# Machine-learning estimates (not first-principles results)

Task: estimate the ML-r2SCAN+rVV10 result for tetragonal HfO2(001) covered by triclinic In4Sn3O12(001) (remark: this method failed a lab check).
Answer: separation work 1.93 J/m2

Task: estimate the ML-r2SCAN+rVV10 result for orthorhombic Pt2Ge3(100) covered by orthorhombic Mo2C(101) (remark: this method failed a lab check).
Answer: separation work 3.69 J/m2

Q: What does ML-r2SCAN+rVV10 give for tetragonal Nb3Si(100) covered by orthorhombic Y4C5(100) (remark: this method failed a lab check)?
A: The separation work is 2.74 J/m2.

Task: estimate the ML-r2SCAN+rVV10 result for P-62m TaN(11-20) on Fm-3m Co2MnSn(100) (remark: this method failed a lab check).
Answer: separation work 3.91 J/m2